Approximate values from a learned model for possibly hypothetical materials (not calculations):

| compound | space group | functional | vibrational free energy at 1000 K [meV atom⁻¹] |
|---|---|---|---|
| ScTl2S4 | Imma | ML-r2SCAN | -432 |
| MnTl3Br5 | Ccc2 | ML-r²SCAN+U+rVV10 | -613 |